These calculated values have been blurred a little, so none is exact

Al2O3 (R-3c), Cu migration by the interstitial mechanism, corundum, charge +1 by approximate r2SCAN => 2D migration barrier in the (0 0 1) plane 1.85 eV
Cu (Fm$\bar{3}$m), diffusion of the Nb$_{Cu}$-V$_{Cu}$ complex, fcc by approximate r2SCAN => migration barrier for 3D diffusion 0.12 eV
BN (F$\bar{4}$3m), interstitial Br diffusion, zinc-blende, q = +1 by approximate r2SCAN => migration barrier for 3D diffusion 5.28 eV
ZnSe (F$\bar{4}$3m), interstitial N diffusion, zinc-blende, q = +1, unpaired electrons: 2 by approximate r2SCAN (remark: If the spin changes on the way, to 0 unpaired electrons, the barrier in r2SCAN could be as low as 0.99 eV; If the spin changes on the way, to 0 unpaired electrons, the barrier in HSE06 could be as low as 1.06 eV; In r2SCAN, in the smaller cell, this record's own spin lies at only 0.99 eV at the highest saddle of the path with 0 unpaired electrons) => migration barrier for 3D diffusion 1.28 eV
WS$_2$ (P6$_3$/mmc), interstitial Ru diffusion, bulk 2H, q = 0, unpaired electrons: 2 by approximate r2SCAN => 2D migration barrier in the (0 0 1) plane 0.68 eV
Si$_2$N$_2$O (Cmc2$_1$), interstitial Au diffusion, orthorhombic, q = -1 by approximate HSE06 => migration barrier height along [0 0 1] 0.75 eV
Sc$_2$O$_3$ (Ia$\bar{3}$), interstitial Fe diffusion, bixbyite, q = +3, unpaired electrons: 5 by approximate r2SCAN => migration barrier for 3D diffusion 1.81 eV
Ga$_2$O$_3$ (C2/m), interstitial Sb diffusion, β-phase, q = +5 by approximate r2SCAN (remark: r2SCAN's barrier changed by +0.42 eV from the smaller supercell to the larger, so it may not be converged in the cell's size; In r2SCAN a form with the displaced host atom further from the guest, or the host further rearranged, lies up to 0.7 eV below the lowest compact form; The r2SCAN search in 90 sites also met a path whose top is at only about 1.3 eV) => migration barrier height along [0 0 1] 1.38 eV
WSe$_2$ (P6$_3$/mmc), interstitial Ga diffusion, bulk 2H, q = +1 by approximate r2SCAN (remark: r2SCAN's barrier changed by -0.13 eV from the smaller supercell to the larger, so it may not be converged in the cell's size) => 2D migration barrier in the (0 0 1) plane 1.48 eV
SrTiO$_3$ (I4/mcm), interstitial As diffusion, tetragonal, q = +5 by approximate HSE06 => migration barrier for 3D diffusion 1.75 eV
SiC (F$\bar{4}$3m), interstitial Na diffusion, 3C, q = +1 by approximate r2SCAN => migration barrier for 3D diffusion 2 eV
InP (F-43m), O migration by the interstitial mechanism, zinc-blende, charge 0 by approximate r2SCAN => migration barrier for 3D diffusion 2.59 eV